Compound & Method & Remark & Result \\
\hline
1L-WS$_{2}$/Nb(100) interface & ML-r2SCAN+rVV10 with HSE06 band edges & this method failed a lab check & electron barrier 0.69 eV \\
amorphous ZrO$_{2}$–RuW interface & ML-r2SCAN meta-GGA & a learned potential made the glass; this method failed a lab check & effective work function 4.21 eV \\